glassy Hf-Al-Sc-Si-O (cation ratio Hf:Al:Sc:Si = 49:25:18:8); ML-r²SCAN (remark: a learned potential made the glass); ε_s: 15.3
amorphous B82H9N9 at 2.251 g/cm³; ML-r²SCAN (remark: a learned potential made the glass); ε_s: 13.6
amorphous Nb48La40Ta12 oxide; ML-r²SCAN (remark: a learned potential made the glass); ε_s: 22.1
glassy La-Ti-Hf-O (cation ratio La:Ti:Hf = 61:21:18); ML-r²SCAN (remark: a learned potential made the glass); ε_s: 24.1
amorphous Si15Se51Ga34; ML-r²SCAN (remark: a learned potential made the glass); ε_s: 11.0
glassy Si-Sn-Ga-Ti-O (cation ratio Si:Sn:Ga:Ti = 40:29:15:16); ML-r²SCAN (remark: a learned potential made the glass); ε_s: 9.1
amorphous Zn58Hf29Ga13 oxide; ML-r²SCAN (remark: a learned potential made the glass); ε_s: 15.1
amorphous Te74Al26 oxynitride with 56% N; ML-r²SCAN (remark: a learned potential made the glass); ε_s: 18.2